- MgRh$_{3}$P (I4mm): ML-DFT-r2SCAN elastic constant C$_{11}$ 247 GPa